La3InGa4Ge4C2 [P2/m], (001) surface by ML-r2SCAN+rVV10 -> surface energy γ 0.9 J/m2